All results below come from a machine-learned surrogate that estimates what the named method would give; none is a calculation or measurement. Some random noise has been added.

Our ML-predicted HSE06 estimate of the pair stabilization energy (energy saved by combining two neutral defects into a neutral complex) for a single Bi atom replacing Ge and the Na-on-Ge substitution side by side in SiGe is 2.1 eV.
In this work, the pairing energy (isolated neutral defects minus neutral pair, positive if bound) for Y2O3 containing substitutional N on the O site and substitutional H on the O site as nearest neighbours at the ML-predicted HSE06 level is 0.8 eV.
Turning to the nearest-neighbour pair of an extra Mn atom between lattice sites and an interstitial Zr atom in anatase TiO2, the ML-predicted HSE06 defect-pair binding energy (all species neutral, positive for attraction) amounts to 0.3 eV.
Entry for a pair of adjacent defects in zinc-blende CdTe comprising the H-on-Te substitution and Bi occupying one Cd site (remark: all defects neutral): ML-predicted HSE06 pairwise binding energy = 1.5 eV.
For an interface between amorphous Y2O3 and Si(001) containing Te substituting for Si (remark: an idealized interface; a learned potential made the glass), we find the ML-predicted r2SCAN segregation energy (dopant energy at the best interface site minus that inside the semiconductor) to be about -0.22 eV.
Within the ML-predicted HSE06 approximation, the binding energy (energy released when two neutral defects form a neutral pair) for the Mg_Ge substitutional defect and Ni on the Ge sublattice in adjacent positions in the germanium lattice takes the value 1.23 eV.
The entry for Ag(001) on fluorite-type CoSi2(111) with C at 6.1 atoms per nm² trapped beneath the film (remark: this method has passed no lab check, and failed one on pairs that react) records the ML-predicted r2SCAN+rVV10 separation energy per unit area (after relaxation, impurity kept on the side that minimizes the energy) as 1.6 J/m².
What does ML-predicted HSE06 give for the vacancy-dopant cluster binding energy (amount by which the neutral cluster lies below all its isolated neutral parts) of a cluster of one N and two Zn substituted next to a vacancy in Ge (Fd-3m)? 3.4 eV.
The ML-predicted r2SCAN functional places the segregation energy (best interface site versus semiconductor bulk, negative values favour pile-up) for the C-on-Si substitution at the buried interface of Cu (fcc)-covered SiGe(110) (remark: an idealized interface) at about -0.7 eV.
Entry for an interstitial Mo atom at the interface between CuS2 and Si(110) (remark: an idealized interface): ML-predicted r2SCAN segregation energy (energy change on moving the dopant from inside the semiconductor to its most stable interface site) = -1.8 eV.
What does ML-predicted HSE06 give for the total binding energy (neutral cluster relative to all its separate neutral parts, positive if bound) of the dopant-decorated vacancy Sn4V in Ge (Fd-3m)? about 2.21 eV.
The predicted relaxed work of separation (impurity left on the energetically preferred surface) for CaF2(111) (fluorite structure) covered first with 0.40 ML of H and then with Rh(001) (remark: not checked against measurements), using ML-predicted r2SCAN, is about 0.3 J/m².
The entry for Cu3Au(111) deposited over 0.65 ML of P on rock salt-type SrO(001) (remark: this method failed a lab check: a work of adhesion's change between two substrates) records the ML-predicted r2SCAN+rVV10 relaxed work of separation as about 0.9 J/m2.
Using ML-predicted HSE06, we find that the binding energy (drop in energy from two distant neutral defects to one neutral pair) for the first-neighbour pair formed by Si substituting for O and B occupying one Be site in BeO (P63mc) is 4.1 eV.
The table lists the ML-predicted r2SCAN segregation energy (minimum dopant energy over interface sites minus its energy within the semiconductor) for H at an interstitial site located at the Si(001)/amorphous Lu0.8Ti0.2O1.6 boundary (remark: an idealized interface; a learned potential made the glass) as -1.5 eV.
Note that the ML-predicted HSE06 defect-pair binding energy (all species neutral, positive for attraction) for substitutional In on the Mo site directly beside the W adatom in monolayer MoS2 is 1.76 eV.
With the ML-predicted HSE06 functional, the pair stabilization energy (energy saved by combining two neutral defects into a neutral complex) for silicon containing Cd occupying one Si site and the Sn-on-Si substitution as nearest neighbours works out to 0.20 eV.
According to ML-predicted HSE06, the interstitial detachment energy (cost of moving the added interstitial far from the cluster, all species neutral) for the complex formed when an extra S atom between lattice sites joins a vacant site bordered by four Te in substitutional positions in germanium equals about 1.0 eV.
